Task: estimate the ML-DFT-HSE06 result for a missing Ag atom (v_Ag) in Ag₂SrSe₂ in I4₁/amd (remark: further charges may be stable).
Answer: ε(0/1−) − Ev 0.23 eV

Task: estimate the ML-r²SCAN+rVV10 result for the AgSiSeO₃F₃ bilayer (remark: this method failed a lab check).
Answer: work of separation W_sep 0.306 J/m^2

Task: estimate the ML-DFT-r2SCAN result for the (010) surface of LaZnAl in Pnma.
Answer: E_surf 1.13 J/m^2

Q: What does ML-DFT-HSE06 give for MgBi₂Te₈Pd₅ in P2₁/m?
A: The estimated band gap is 0.00 eV.

Task: estimate the ML-RPBE result for a (011̄2) slab of HgEu in R3̄m.
Answer: RPBE adsorption energy of H -0.20 eV

Q: What does ML-DFT-r2SCAN give for USnNp₂O₆ in Pmma?
A: The εs is 27.4.

Q: What does ML-r²SCAN+rVV10 give for BaTe₂S in C2/m (temperature: 300)?
A: The direction-averaged phonon thermal conductivity of the isotopically pure crystal at 300 K from the Boltzmann transport equation with r2SCAN is 1.01 W/m-K.

Task: estimate the ML-r²SCAN with HSE06's shift result for 48.5SiO₂-23.5P₂O₅-14.4B₂O₃-13.6Al₂O₃ glass (mol%) (remark: a learned potential made the glass; this method failed a lab check).
Answer: estimated Tauc gap energy ET 7.58 eV

Task: estimate the ML-r²SCAN+rVV10 result for cubic HfN(100)/tetragonal TiAl(001) (remark: this method failed a lab check).
Answer: W_sep 3.14 J/m^2

Task: estimate the ML-r²SCAN+rVV10 result for Mo(111)/monolayer HfSe₂.
Answer: unrelaxed separation energy per unit area 1.67 J/m^2

Task: estimate the ML-r²SCAN+rVV10 with HSE06 band edges result for Pmc21 AlGaN2(100) [wurtzite (11-20)] on Fm-3m CaO(100).
Answer: hole barrier from AlGaN₂ into CaO 1.25 eV

Task: estimate the ML-DFT-r2SCAN result for Li3Au in Pmma.
Answer: ΔHf -0.40 eV per atom

Q: What does ML-DFT-r2SCAN give for Ba₃Pb₂B₃O₉Cl in C222₁?
A: The mh is 1.44 m0.

Task: estimate the ML-r²SCAN+rVV10 result for AuNbTi₂ in P4/mmm.
Answer: bulk elastic modulus 155 GPa

Q: What does ML-DFT-r2SCAN give for Co₇₅B₁₈W₇ glass (remark: a learned potential made the glass)?
A: The per-atom formation energy is 0.09 eV per atom.

Task: estimate the ML-r²SCAN+rVV10 result for cubic Sr₃SnO(100)/tetragonal PbTiO₃(100) (remark: this method failed a lab check).
Answer: W_sep 1.88 J/m^2

Q: What does ML-DFT-HSE06 give for Sb₂₃Si₉As₃₇Te₃₁ glass (remark: a learned potential made the glass)?
A: The estimated band gap Eg excluding band-tail states is 1.38 eV.

Task: estimate the ML-DFT-r2SCAN result for TlInSe2 in I4/mcm.
Answer: electronic contribution to the dielectric constant 8.6

Q: What does ML-r²SCAN with HSE06 band edges give for a Ti₂Cu₃ contact to GaN(101̄0) (remark: this method failed a lab check)?
A: The barrier height ΦBn is 0.58 eV.

Task: estimate the ML-r²SCAN+rVV10 result for CaYCuTe2Se in Cmcm (remark: without LO-TO splitting).
Answer: highest-frequency Γ mode without LO–TO splitting 199 cm⁻¹

Q: What does ML-r²SCAN+rVV10 give for Ti₂CCl₂/monolayer SnS₂?
A: The unrelaxed separation energy per unit area is 0.23 J/m^2.

Q: What does ML-r²SCAN+rVV10 with HSE06 band edges give for Ag(001) on La2SiO5(−101) (X1 oxyorthosilicate structure)?
A: The barrier height ΦBn is 2.81 eV.

Q: What does ML-r²SCAN on a learned potential's paths give for Na migration by the interstitial mechanism in NaBiSiS4 in P4/nnc (charge: 1, path: the easiest)?
A: The diffusion barrier is 0.23 eV.

Task: estimate the ML-DFT-r2SCAN result for a (110) slab of Fe₄MgY in F4̄3m.
Answer: vacuum work function 3.61 eV